# A fitted model's guesses for possibly hypothetical materials (not first-principles results)

With ML-r2SCAN+rVV10, we obtain for ML TiS3 on a Mo(100) electrode an energy per unit area to separate the interface into unrelaxed slabs of 5.97 J m⁻².
With ML-r2SCAN+rVV10, we obtain for ML WSe2 on a Ti3C2Cl2 electrode an energy per unit area to separate the interface into unrelaxed slabs of 0.28 J m⁻².
Calculations on monolayer PdS2 on Td-MoTe2 with ML-r2SCAN+rVV10 yield an energy per unit area to separate the interface into unrelaxed slabs of 0.28 J m⁻².
With ML-r2SCAN+rVV10, we obtain for ML MoSe2 on a Zn(10-10) electrode an energy per unit area to separate the interface into unrelaxed slabs of 0.43 J m⁻².
Calculations on monolayer MoSi2N4 on Ag(100) with ML-r2SCAN+rVV10 yield an energy per unit area to separate the interface into unrelaxed slabs of 0.43 J m⁻².
Calculations on ML BiOI on a Mg(10-10) electrode with ML-r2SCAN+rVV10 yield an energy per unit area to separate the interface into unrelaxed slabs of 0.33 J m⁻².
With ML-r2SCAN+rVV10, we obtain for monolayer MoSSe (Se side down) on PdTe2 an energy per unit area to separate the interface into unrelaxed slabs of 0.30 J m⁻².
Calculations on ML ZrS3 on a WSi2(110) electrode with ML-r2SCAN+rVV10 yield an energy per unit area to separate the interface into unrelaxed slabs of 1.77 J m⁻².
Calculations on ML ZrS2 on a VN(100) electrode with ML-r2SCAN+rVV10 yield an energy per unit area to separate the interface into unrelaxed slabs of 0.86 J m⁻².
Calculations on ML Bi2Te3 on a NbSe2 electrode with ML-r2SCAN+rVV10 yield an energy per unit area to separate the interface into unrelaxed slabs of 0.28 J m⁻².
Calculations on ML Bi2Se3 on a TaC(100) electrode with ML-r2SCAN+rVV10 yield an energy per unit area to separate the interface into unrelaxed slabs of 0.73 J m⁻².
Calculations on monolayer BiOCl on Bi(01-12) with ML-r2SCAN+rVV10 yield an energy per unit area to separate the interface into unrelaxed slabs of 0.24 J m⁻².
Calculations on monolayer MoS2 on Mo(100) with ML-r2SCAN+rVV10 yield an energy per unit area to separate the interface into unrelaxed slabs of 2.69 J m⁻².
Calculations on ML PtS2 on a Cu(100) electrode with ML-r2SCAN+rVV10 yield an energy per unit area to separate the interface into unrelaxed slabs of 1.40 J m⁻².
With ML-r2SCAN+rVV10, we obtain for ML HfSe2 on a Ni(111) electrode an energy per unit area to separate the interface into unrelaxed slabs of 1.13 J m⁻².
With ML-r2SCAN+rVV10, we obtain for ML GaTe on a Ru(10-11) electrode an energy per unit area to separate the interface into unrelaxed slabs of 1.46 J m⁻².